Values estimated by a neural network for known or invented materials.

Ni on Li's site in LiBeP [P4/nmm] was studied in ML-r2SCAN with HSE06 band edges (remark: further charges may be stable), where its (1+/0) defect level below the bottom of the conduction band equals 1.10 eV.